Estimated by a model fitted to DFT

{"formula": "interface between Ca(001) and MoO2(010) (tugarinovite structure)", "xc": "estimated r²SCAN+rVV10", "remark": "this method has passed no lab check, and failed one on pairs that react", "ideal work of separation (W_sep) [J m-2]": 2.63}
{"formula": "C2/m Sr2Ru3O10(10-1) on Fm-3m LuS(100)", "xc": "estimated r²SCAN+rVV10", "separation work [J m-2]": 4.17}
{"formula": "Pnma TiSi(110) on Cmcm HfSi2(001)", "xc": "estimated r²SCAN+rVV10", "separation work [J m-2]": 2.38}
{"formula": "Ru7B3(0001)/ThS2(001)", "xc": "estimated r²SCAN+rVV10", "remark": "this method failed a lab check: work of separation", "separation work [J m-2]": 2.55}
{"formula": "P63/mmc VP(10-10) on C2/m In2Si2O7(110)", "xc": "estimated r²SCAN+rVV10", "remark": "this method failed a lab check: work of separation", "separation work [J m-2]": 1.04}
{"formula": "Ni5Ge3(110)/LiTl(100)", "xc": "estimated r²SCAN+rVV10", "separation work [J m-2]": 2.12}
{"formula": "interface between Ti(0001) and Li-ended LiAlO2(101) (γ-LiAlO2 structure)", "xc": "estimated r²SCAN+rVV10", "remark": "this method failed a lab check: a work of adhesion's change between two substrates", "ideal work of separation (W_sep) [J m-2]": 1.35}
{"formula": "Im-3m W(110) on I41/amd ZrSiO4(110)", "xc": "estimated r²SCAN+rVV10", "remark": "this method failed a lab check: work of separation", "separation work [J m-2]": 1.46}
{"formula": "Pm-3m YbIn(110) on Pm-3m LaZn(110)", "xc": "estimated r²SCAN+rVV10", "separation work [J m-2]": 2.02}
{"formula": "LiZn(111)/Hf3Al3C5(0001)", "xc": "estimated r²SCAN+rVV10", "separation work [J m-2]": 1.83}
{"formula": "CoGe(001)/TiH2(101)", "xc": "estimated r²SCAN+rVV10", "separation work [J m-2]": 2.88}
{"formula": "Cs(100)/MoP2(010)", "xc": "estimated r²SCAN+rVV10", "separation work [J m-2]": 1.3}
{"formula": "Hf5Si3(0001)/MnTe(10-10)", "xc": "estimated r²SCAN+rVV10", "remark": "this method failed a lab check: work of separation", "separation work [J m-2]": 1.96}
{"formula": "LaPd3(110)/Ag(111)", "xc": "estimated r²SCAN+rVV10", "separation work [J m-2]": 2.47}
{"formula": "Pt2Si(101)/Ba2CaWO6(110)", "xc": "estimated r²SCAN+rVV10", "remark": "this method failed a lab check: work of separation", "separation work [J m-2]": 1.34}
{"formula": "PdGe(011)/ScGe2(001)", "xc": "estimated r²SCAN+rVV10", "separation work [J m-2]": 1.76}